ML-r2SCAN+rVV10 with HSE06 band edges predicts that Pd(111) on orthorhombic perovskite-type NaTaO3(001) has an electron Schottky barrier of 0.8 eV.
ML-HSE gives C10H8N2S2 (P21/c) an estimated bandgap of 3.6 eV.